amorphous Si₀.₄₅La₀.₃₉Al₀.₁₆Ox was studied in ML-r2SCAN (remark: a learned potential made the glass), where its static dielectric constant equals 12. amorphous Lu89P8Pb3 oxide was studied in ML-r2SCAN (remark: a learned potential made the glass), where its static dielectric constant equals 15. amorphous Ge–Se–S (4 at.% Ge, 57 at.% Se and 39 at.% S) was studied in ML-r2SCAN (remark: a learned potential made the glass), where its static dielectric constant equals 6.4. amorphous Zr-Hf-O-N (cation ratio Zr:Hf = 80:20, N/(N+O) = 0.4) was studied in ML-r2SCAN (remark: a learned potential made the glass), where its static dielectric constant equals 28. amorphous Ti₀.₇₅La₀.₁₃Ge₀.₁₂Ox was studied in ML-r2SCAN (remark: a learned potential made the glass), where its static dielectric constant equals 26. amorphous Nb95Zr5 oxide was studied in ML-r2SCAN (remark: a learned potential made the glass), where its static dielectric constant equals 24. Within ML-r2SCAN, amorphous Si-Ca-Y-O-N (cation ratio Si:Ca:Y = 62:25:13, N/(N+O) = 0.29) (remark: a learned potential made the glass) is found to have a static dielectric constant of 10. amorphous As–Sb–Te (52 at.% As, 23 at.% Sb and 25 at.% Te) was studied in ML-r2SCAN (remark: a learned potential made the glass), where its static dielectric constant equals 31. amorphous LuNbOx (Lu:Nb = 77:23) was studied in ML-r2SCAN (remark: a learned potential made the glass), where its static dielectric constant equals 17. amorphous Mo50Ta28In22 oxide was studied in ML-r2SCAN (remark: a learned potential made the glass), where its static dielectric constant equals 14. amorphous Si-Y-O-N (cation ratio Si:Y = 89:11, N/(N+O) = 0.2) was studied in ML-r2SCAN (remark: a learned potential made the glass), where its static dielectric constant equals 6.0. Within ML-r2SCAN, amorphous Al83Sn17 oxide (remark: a learned potential made the glass) is found to have a static dielectric constant of 10.